Surrogate-model predictions for known or invented materials (not simulated directly)

When the AlAsSb (43.75% Sb)/InAlAs (56.25% In) heterojunction grown on In0.125Al0.875Sb(001) is calculated with ML-HSE06+SOC (remark: this method failed a lab check), the ΔEv (AlAs0.5625Sb0.4375 relative to In0.5625Al0.4375As) is 0.10 eV.

We ran ML-HSE06+SOC on the CdMgS (6.25% Cd)/ZnS0.125Se0.8125Te0.0625 heterojunction grown on GaAs(001) (remark: this method failed a lab check) and found that its ΔEv (Cd0.0625Mg0.9375S relative to ZnS0.125Se0.8125Te0.0625) is -1.66 eV.